Wherever a method is named below, the value is a machine-learned estimate of what it would give, not a calculation or measurement. Some random noise has been added.

ML-estimated r2SCAN+rVV10 predicts the interfacial work of separation for the Cu(111)/TiO2-ended cubic perovskite-type SrTiO3(001) interface with a sheet density of 1.1e15 H atoms per cm² (remark: this method failed a lab check: a work of adhesion's change between two substrates) to be 0.8 J/m2.
The ML-estimated HSE06 number for the binding energy of a complex of an added F atom on top of the layer and a single Na atom replacing W at nearest-neighbour separation in monolayer WSe2 (remark: all defects neutral) is 1.4 eV.
ML-estimated HSE06 | interstitial Ta as a nearest neighbour of the Re_Si substitutional defect in Si (Fd-3m) | neutral-state binding energy | 2.24 eV
Using ML-estimated HSE06, we find that the interstitial trapping energy (energy before capture minus energy after, neutral charge states throughout) for a vacancy whose nearest neighbours include two Sn in Si (Fd-3m) after capturing one Au atom in an interstitial position is 4.20 eV.
For a system consisting of a complex of W at a site normally held by Si and a single Pd atom replacing Si at nearest-neighbour separation in SiGe, ordered as zinc blende (the real alloy is random), the ML-estimated HSE06 neutral-pair binding energy (positive when the pair is more stable than its separate neutral parts) is about 0.65 eV.
In the case of Si containing an interstitial Ni atom attached to a cluster of three C substituted next to a vacancy, the attachment energy (one extra neutral interstitial joining a neutral cluster, positive if bound) from ML-estimated HSE06 is 2.42 eV.
Based on ML-estimated r2SCAN+rVV10, the relaxed work of separation for calcium hexaboride-type YB6(111) coated with Sb(0001), with N at an areal density of 6.1 nm^-2 at the boundary (remark: this method has passed no lab check, and failed one on pairs that react) is estimated at 0.5 J/m2.
ML-estimated r2SCAN puts the segregation energy (best interface site versus semiconductor bulk, negative values favour pile-up) for one Ag atom in an interstitial position at the junction of Hf2Au (relaxed from COD 1510176) and Si(110) (remark: an idealized interface) at about -2.3 eV.
We report the ML-estimated HSE06 sequential binding energy (energy with which the preformed neutral cluster holds one further neutral interstitial) for the defect in Ge (Fd-3m) made by adding an extra Cu atom between lattice sites to a dopant-vacancy complex of composition P4V as about 3.64 eV.
We consider the C-on-O substitution and an extra Au atom between lattice sites side by side in hafnon, HfSiO4, for which the ML-estimated HSE06 neutral-pair binding energy is 2.4 eV.
Applied to an interface between Pd and Si(001) containing the W interstitial (remark: an idealized interface), ML-estimated r2SCAN gives the energy of segregation (dopant at the optimal interface site minus dopant in the semiconductor) as about -1.8 eV.
This section concerns the N_Si substitutional defect located at the Si(001)/amorphous Y0.8Sr0.2O1.4 boundary (remark: an idealized interface; a learned potential made the glass), whose segregation energy per dopant atom in ML-estimated r2SCAN is about -1.3 eV.
